Approximate values from a learned model for known or invented materials (not calculations).

At the ML-r2SCAN+rVV10 level, amorphous Al51Cu32N17 (2.847 g/cc) (remark: a learned potential made the glass) shows a formation energy of -0.24 eV/atom.